A fitted model's guesses for real and hypothetical materials (not calculations).

Calculations on Na5WSbSe8 (Pnc2) with ML-r2SCAN+rVV10 yield a predicted VBM–CBM gap of 1.39 eV.
Calculations on AlCaSr (P6$_{3}$/mmc) with ML-r²SCAN yield a predicted VBM–CBM gap of 0.00 eV.